Formula  Space group  Functional  Result
Ca2ScGa3O8  R3m, No. 160  ML-DFT (r2SCAN)  elastic stiffness constant C11 227 GPa
Al6Ag5Pd5  P-3c1, No. 165  ML-DFT (r2SCAN)  absorptive part ε2 of the complex permittivity for 633 nm light 11
tetragonal MoO2(101) on a cubic BaMoO3(100) substrate  -  ML-r²SCAN+rVV10  contact potential difference Φ(MoO2) − Φ(BaMoO3) 0.4 eV
RbUSbO6  Imma  ML-r²SCAN+U  predicted Eg^dir 2.3 eV
Si2HgTe5Pt2Au2  P3m1, No. 156  ML-r²SCAN+rVV10  imaginary part of the dielectric constant due to interband transitions at 1.5 eV 21
IrSbS  P213, No. 198  ML-DFT (r2SCAN)  Debye temperature θD from the average phonon frequency 409 K
Ho3Ti4Nb2Al12  P3m1, No. 156  ML-DFT (r2SCAN)  reflectivity at the dip 50 %
Sb2TeSe2  R-3m, No. 166  ML-DFT (r2SCAN)  maximum IR mode intensity 3929 km/mol
Nd4O4C3  Amm2, No. 38  ML-r²SCAN shifted to the HSE06 gap  optical anisotropy Δn (589 nm) 0.6
Sc4RuLaGa2  R-3m  ML-DFT (r2SCAN)  volume-normalized absorption cross section of a small nanosphere in water (400–700 nm) 15 μm²/μm³
Sr2Ag3PdAl4  P-4m2, No. 115  ML-DFT (r2SCAN)  width of the hyperbolic frequency range 0.00 eV
TbNiGa  P-62m  ML-DFT (r2SCAN)  ratio of bulk to shear moduli (K/G) 2.9